A fitted model's guesses for materials that may not exist.

With ML-r2SCAN, we obtain for cubic SnK4F3 [I-43m] a predicted band gap of 2.33 eV.
With ML-PBEsol, we obtain for CrB2 [R-3m] a phonon-limited resistivity at 300 K of 10.9 μΩ cm.
Calculations on a-Al2O3–SiO2–MgO (63.9 mol% Al2O3, 27.9 mol% SiO2, 8.2 mol% MgO) with ML-r2SCAN (remark: a learned potential made the glass) yield a formation energy of -3.07 eV/atom.
With ML-r2SCAN, we obtain for orthorhombic Sc2GeS4 [Pnma] a mean electron mass of 0.85 m_e.
Calculations on Ge(001) with a ScPd3 overlayer with ML-r2SCAN with HSE06 band edges (remark: this method failed a lab check) yield an electron barrier of 0.49 eV.
Calculations on trigonal In3Co4Fe2Cr3 [P-3m1] with ML-PBEsol yield a predicted band gap of 0.00 eV.
Calculations on N-site Si in hexagonal GaN [P63mc] with ML-r2SCAN with HSE06 band edges (remark: further charges may be stable) yield a transition level above valence band (+1/0) of 1.24 eV.
Calculations on triclinic AlCsAs2S5 [P1] with ML-r2SCAN yield a bulk modulus of 15.0 GPa.